Estimates for ideal, clean interfaces

the B2 VTc(100)/rock-salt LiH(100) interface was studied in ML-r2SCAN+rVV10 (remark: this method failed a lab check: work of separation), where its interfacial work of separation equals 1.5 J/m^2.